Estimated by a model fitted to DFT

HfW2(100) deposited on SrPd2(110) by ML-predicted r²SCAN+rVV10 → work of separation per unit area 3.64 J/m^2
Cmc21 Cs2S3(010) on R-3 BiI3(01-12) by ML-predicted r²SCAN+rVV10 → work of separation per unit area 0.46 J/m^2
Pm-3m NiAl(110) on Pm-3m TiRe(100) by ML-predicted r²SCAN+rVV10 → work of separation per unit area 4.17 J/m^2
P63mc MoN(11-20) on Pm-3m TaIr3(111) by ML-predicted r²SCAN+rVV10 → work of separation per unit area 4.47 J/m^2
Al(001) on Y2Si2O7(111) (thortveitite structure) by ML-predicted r²SCAN+rVV10 (remark: this method failed a lab check: a work of adhesion's change between two substrates) → interface separation energy 0.9 J/m^2
CaTiSiO5(100) deposited on UO2F2(0001) by ML-predicted r²SCAN+rVV10 → work of separation per unit area 0.42 J/m^2
YPt3(110) deposited on ZnAl2O4(110) by ML-predicted r²SCAN+rVV10 (remark: this method failed a lab check: work of separation) → work of separation per unit area 1.97 J/m^2
Ac(110) deposited on BaSe(100) by ML-predicted r²SCAN+rVV10 (remark: this method failed a lab check: work of separation) → work of separation per unit area 0.6 J/m^2
F-43m InAs(100) on I4/m Ba2CaWO6(110) by ML-predicted r²SCAN+rVV10 → work of separation per unit area 1.26 J/m^2
Pm-3m LaPb3(111) on R-3m Ti5Al2C3(0001) by ML-predicted r²SCAN+rVV10 → work of separation per unit area 2.73 J/m^2
Ta5Si3(101) deposited on NdB6(111) by ML-predicted r²SCAN+rVV10 → work of separation per unit area 3.11 J/m^2
MnSb(10-11) deposited on TaN(10-11) (P-62m) by ML-predicted r²SCAN+rVV10 → work of separation per unit area 2.14 J/m^2
Pm-3n W(100) on Pbcn CaNb2O6(010) by ML-predicted r²SCAN+rVV10 (remark: this method failed a lab check: work of separation) → work of separation per unit area 2.41 J/m^2
Hf5Ge3(10-10) deposited on CoPt(100) by ML-predicted r²SCAN+rVV10 → work of separation per unit area 4.74 J/m^2
Zn(0001) deposited on GeSb2Te4(0001) by ML-predicted r²SCAN+rVV10 (remark: this method failed a lab check: work of separation) → work of separation per unit area 0.51 J/m^2
BaI2(100) deposited on NaNO3(10-11) by ML-predicted r²SCAN+rVV10 → work of separation per unit area 0.38 J/m^2
TiC(100) deposited on HoHg(111) by ML-predicted r²SCAN+rVV10 → work of separation per unit area 2.2 J/m^2
CaTe(100) deposited on Cu2CdSnTe4(001) by ML-predicted r²SCAN+rVV10 → work of separation per unit area 0.63 J/m^2
TiTc(111) deposited on GaP(110) by ML-predicted r²SCAN+rVV10 (remark: this method failed a lab check: work of separation) → work of separation per unit area 3.42 J/m^2
WP2(010) deposited on TiGe2(111) by ML-predicted r²SCAN+rVV10 → work of separation per unit area 1.92 J/m^2
Pd13Te3(100) deposited on LaTe(100) by ML-predicted r²SCAN+rVV10 → work of separation per unit area 2.32 J/m^2
Cr3C2(001) deposited on BaSiO3(001) by ML-predicted r²SCAN+rVV10 (remark: this method failed a lab check: work of separation) → work of separation per unit area 1.06 J/m^2
Fm-3m GdSb(100) on I41/amd HfSiO4(101) by ML-predicted r²SCAN+rVV10 (remark: this method failed a lab check: work of separation) → work of separation per unit area 1.51 J/m^2
PbSe(100) deposited on KI(100) by ML-predicted r²SCAN+rVV10 → work of separation per unit area 0.24 J/m^2
PdCu3(110) deposited on CuRhO2(11-20) by ML-predicted r²SCAN+rVV10 (remark: this method failed a lab check: work of separation) → work of separation per unit area 2.17 J/m^2
ZrW2(110) deposited on RuO2(101) by ML-predicted r²SCAN+rVV10 → work of separation per unit area 5.13 J/m^2
Hf(0001) bonded to YPO4(100) (zircon type) by ML-predicted r²SCAN+rVV10 (remark: this method failed a lab check: a work of adhesion's change between two substrates) → interface separation energy 1.48 J/m^2
Al(100) deposited on GaSb(110) by ML-predicted r²SCAN+rVV10 (remark: this method failed a lab check: work of separation) → work of separation per unit area 0.95 J/m^2
Ni3Se2(01-12) deposited on SrHfO3(001) by ML-predicted r²SCAN+rVV10 (remark: this method failed a lab check: work of separation) → work of separation per unit area 0.92 J/m^2
PbSb2O6(10-12) deposited on SrMnO3(100) by ML-predicted r²SCAN+rVV10 → work of separation per unit area 1.76 J/m^2
Y4C5(010) deposited on MgCl2(0001) by ML-predicted r²SCAN+rVV10 (remark: this method failed a lab check: work of separation) → work of separation per unit area 0.44 J/m^2
Ta2C(10-10) deposited on hexagonal Co(10-11) by ML-predicted r²SCAN+rVV10 → work of separation per unit area 5.03 J/m^2